crystal & method & remark & E$_{form}$ [eV per atom] \\
\hline
amorphous Fe75B20Al5 & ML-r²SCAN & a learned potential made the glass & 0.00 \\